One useful number: Na0.98Rb0.02CrS2 has an ML-estimated static dielectric constant of 7.6.
Re: ML-estimated band gap of In3NaTe5
It's 1.09 electronvolts.